Machine-learning estimates, not calculations

## HfO2 in Pca21, interstitial Pd diffusion, polar orthorhombic, charge +1
estimated r2SCAN results
kinetic barrier to long-range diffusion: 1.88 eV

## bixbyite Sc2O3, Se_int with charge +2
surrogate r2SCAN results
migration barrier: 1.74 eV

## bulk 2H-MoS2, Ni(i), q = +1
surrogate r2SCAN results
migration barrier: 0.64 eV

## orthorhombic Si2N2O, interstitial Au atoms with charge 0
estimated r2SCAN results
activation energy for migration: 0.51 eV